Sc6Pd5Pt in Immm
functional: ML-r²SCAN
formation energy: -0.98 eV per atom

Pr(0001) (P6₃/mmc)/CaBr₂(110) (Pnnm) Schottky contact
functional: ML-r2SCAN+rVV10 with HSE06 band edges
remark: this method failed a lab check; 4f levels left out
n-type Schottky barrier height: 1.37 eV

Ti(0001) (P6₃/mmc)/MgF₂(110) (P4₂/mnm) Schottky contact
functional: ML-r2SCAN+rVV10 with HSE06 band edges
remark: this method failed a lab check
n-type Schottky barrier height: 2.30 eV

Cu3 Ga2 Tc2 Zn2 in R3̄m
functional: ML-r²SCAN
plasma energy: 4.56 eV

B4 Mg1 O7(101̄0) in P6₁22
functional: ML-r2SCAN+rVV10
ionization potential: 7.37 eV

Cl4 Re1 in C2/m
functional: ML-r2SCAN+rVV10
predicted bandgap: 1.20 eV

Be15Cr2O18 in P-31m
functional: ML-HSE
predicted bandgap: 4.93 eV

Mg8 Mn1(001) in I4/mmm
functional: ML-r²SCAN
E_vac − EF: 3.54 eV

melt-quenched amorphous K₀.₅₂Sn₀.₂₆Ge₀.₂₂O₁.₂₂
functional: ML-r²SCAN
remark: a learned potential made the glass
zero-frequency dielectric constant: 9.4

melt-quenched amorphous Y₀.₅₂Si₀.₄₈OxNy (N/(N+O) = 0.12)
functional: ML-r2SCAN with HSE06's shift
remark: a learned potential made the glass; this method failed a lab check
predicted Tauc gap: 5.18 eV

Ac1 Ba2 F8 Rb1 in I4̄m2
functional: ML-HSE
predicted bandgap: 8.60 eV

Sb3 Y5 in P4/nmm
functional: ML-r²SCAN
remark: without LO-TO splitting
ω_max(Γ): 201 cm-1

Mg24 O32 Pb1 Zn7 in Pm3̄m
functional: ML-r²SCAN
bulk modulus B0: 167 GPa

Cr1 O48 Ti23 in Cm
functional: ML-r²SCAN
r2SCAN electronic dielectric constant: 5.77

Al2 Ba6 O9(110) in I4/m, from the bulk band edges
functional: ML-r²SCAN
ionization potential: 3.35 eV

Au1 La4 N3 in P2/c
functional: ML-r2SCAN+rVV10
plasma energy: 2.16 eV